## Zr3MnPd12 in P4/mmm
ML-r2SCAN results
remark: without LO-TO splitting
highest zone-center phonon: 227 cm-1

## SrV/a-SiO₂ stack
ML-r2SCAN results
remark: a learned potential made the glass; this method failed a lab check
effective work function: 2.88 eV

## CsMg₅H₁₁ in P2₁
ML-r2SCAN results
shear modulus: 21.2 GPa

## bilayer NaI(Ag2O)2
ML-r²SCAN+rVV10 results
remark: this method failed a lab check
work of separation: 0.385 J/m²

## AlAs0.375P0.625/Sn on Si(001)
ML-HSE06 + SOC results
remark: this method failed a lab check
hole barrier from the first layer into the second: -1.62 eV

## ZnGaGeN₃ in P2₁
ML-r²SCAN+rVV10 results
formation energy: -0.50 eV/atom

## C₁₄Ag₁₀CuN₆O₄ in P1
ML-r²SCAN+rVV10 results
shear modulus: 10.2 GPa

## NbCoGe2 in Pbam
ML-r2SCAN results
formation energy: -0.25 eV/atom

## Cd₂SnSiP₄ (010) in Pc
ML-r²SCAN+rVV10 results
ionization potential: 5.48 eV

## Ba₂MgO₃ in P3̄m1
ML-r2SCAN results
hole mass: 1.73 m_e

## Li₃Be₂Sn₄ (101̄0) in P6₃/mmc
ML-r²SCAN+rVV10 results
work function: 3.89 eV

## Mo(110) on YAlO3(001) (orthorhombic perovskite structure)
ML-r²SCAN+rVV10 results
remark: this method failed a lab check
work of separation: 1.98 J/m²

## Li3InSb2 in Cmce, (221) surface
ML-r2SCAN results
ionization potential: 4.11 eV

## Bi₃₁MoMg₁₆Se₃₁Cl in Pm
ML-r²SCAN+rVV10 results
bulk modulus: 36.9 GPa

## HfZr2In2Ga4O15 in P-1
ML-r2SCAN results
shear modulus: 71 GPa

## KSc₂Ti₂TlO₉ in Cmmm
ML-DD-r²SCANH with spin-orbit coupling results
predicted band gap: 3.89 eV

## MgSe in Cmc21, temperature: 300
ML-r2SCAN results
mean lattice thermal conductivity with one isotope of each element at 300 K by the Boltzmann equation in r2SCAN: 16.4 W/(m K)

## KNdTe₂(0001) with an ErMg(100) overlayer
ML-r²SCAN+rVV10 with HSE06 band edges results
remark: this method failed a lab check; 4f levels left out
electron barrier: 0.69 eV

## ZnGeO₃ (010) in Cmme
ML-r2SCAN results
ionization potential: 7.25 eV

## LuV₂BiW₂O₁₄ (111̄) in Cc, from the bulk band edges
ML-r2SCAN results
ionization potential: 8.25 eV

## Pd₇AgGe₂ (101) in I4/mmm
ML-r2SCAN results
work function: 4.58 eV

## Mn₃As₂ in Ibam
ML-r²SCAN+rVV10 results
predicted band gap: 0.09 eV

## AgMg(110) on top of NaCl(110)
ML-r²SCAN+rVV10 with HSE06 band edges results
electron barrier: 2.06 eV

## Cd₀.₆₂₅Zn₀.₃₇₅Se/Ga₀.₁₂₅In₀.₈₇₅As on GaAs(001)
ML-HSE06 + SOC results
remark: this method failed a lab check
electron barrier from the first layer into the second: -0.23 eV